Machine-learning estimates, not calculations

estimated HSE06 gives the Cr interstitial next to S occupying one C site in 3C-SiC a binding energy (positive if they attract) (S_C(+2) + Cr_i(+2) → S_C–Cr_i(+4)) of -1.92 eV.
estimated HSE06 predicts that a tin atom occupying a hafnium site paired with a nitrogen atom at an interstitial site in baddeleyite-type HfO2 has a binding energy (positive if they attract) (between neutral defects) of 0.17 eV.